Estimates, from a fitted model

# ML-estimated band gap energy [electronvolts]; ML-estimated bulk modulus [GPa]; ML-estimated volume per atom [Å³]; ML-estimated highest optical mode frequency [meV]
cubic cadmium nickel selenide (Cd0.75Ni0.25Se) (#216) | 1.22 54 24.8 26.8
CuTi1.53Sn0.47S4 | 0.34 77 18.66 48.1
lithium europium antimonide (Li3EuSb2) | 0.86 32.3 23.2 37.9
rubidium cadmium zinc antimonide (RbCd0.9Zn0.1Sb) | 0.46 24.0 34.5 20.2
SmFe4Cu0.6Ba2.4O12 | 1.03 142 12.02 79.6
FeTiSe3O9 | 2.57 46.5 13.49 111
monoclinic TbAgW2O8 (#13) | 3.38 120 12.98 113
cubic K2SnI4Br0.92Cl1.08 (#225) | 1.65 12.1 38.2 29.6